Machine-learning estimates for materials that may not exist (not simulated directly):

| Formula | Symmetry | Theory | Result |
|---|---|---|---|
| Rb3Ag3Sb2 (rubidium silver antimonide) | R-3m | ML-r²SCAN+rVV10 | hole mass 1.0 m_e |
| Ba4TiNi6F24 (barium titanium nickel fluoride) | P-1 | ML-r²SCAN+U | hole mass 21 m_e |
| KTlB2Br8 | R-3 | ML-r²SCAN+rVV10 | hole mass 4 m_e |
| La3YTe6 (lanthanum yttrium telluride) | Pnnm | ML-r²SCAN+rVV10 | hole mass 0.5 m_e |
| Ba2Lu2Nb2CuAg2O12 | Pnma | ML-r2SCAN | hole mass 6 m_e |
| Rb2ScYSe4 (rubidium scandium yttrium selenide) | P-3m1 | ML-r²SCAN+rVV10 | hole mass 0.7 m_e |
| Ba3Sc2P4 (barium scandium phosphide) | Pnma | ML-r2SCAN | hole mass 2.1 m_e |
| Be2AlGe2N5 | P-1 | ML-r2SCAN | hole mass 1.2 m_e |
| Tl3NbTe3S | R3m | ML-r²SCAN+rVV10 | hole mass 0.5 m_e |
| Sr5Bi3F | I4/mcm | ML-r²SCAN+rVV10 | hole mass 0.3 m_e |
| C22H4Br10N4O2 | P-1 | ML-r²SCAN+rVV10 | hole mass 4 m_e |
| Ag2MgSnSe4 (silver magnesium tin selenide) | P-3 | ML-r²SCAN+rVV10 | hole mass 0.9 m_e |
| BeSeO4 | I-4 | ML-r2SCAN | hole mass 5 m_e |
| C24H28B2N4Ni | P-1 | ML-r²SCAN+rVV10 | hole mass 15 m_e |
| RbYS4 (rubidium yttrium sulfide) | P-43m | ML-r²SCAN+rVV10 | hole mass 0.9 m_e |
| Ba3RhO5 (barium rhodium oxide) | P4/mbm | ML-r2SCAN | hole mass 4 m_e |
| CaZnF4 (calcium zinc fluoride) | C2/m | ML-r²SCAN+rVV10 | hole mass 5 m_e |
| AgBaLaBr6 (silver barium lanthanum bromide) | P-31c | ML-r²SCAN+rVV10 | hole mass 6 m_e |
| Zn2Cd2AsPCl2 | P-1 | ML-r²SCAN+rVV10 | hole mass 0.6 m_e |
| KICl4 | Fddd | ML-r²SCAN+rVV10 | hole mass 6 m_e |
| TlCuS6 (thallium copper sulfide) | Pm | ML-r²SCAN+rVV10 | hole mass 1.3 m_e |
| Li5TaS4Cl2 | Amm2 | ML-r²SCAN+rVV10 | hole mass 1.3 m_e |
| Cu2TeCl6 | P-31m | ML-r²SCAN+rVV10, averaged at 300 K | mean hole mass 6 mₑ |
| Sm2TeSeF2 | I41/a | ML-r2SCAN | hole mass 0.7 m_e |